Surrogate-model predictions

HfO2 in Pca21, Fe on Hf's site next to Sn on Hf's site by ML-HSE (remark: shallow levels aren't counted) → (2-/4-) CTL above the VBM 4.89 eV
4H-silicon carbide, Cr in an interstitial position adjacent to Ti incorporated on the Si sublattice by ML-HSE (remark: shallow levels aren't counted) → acceptor ionization energy (0/-) 2.98 eV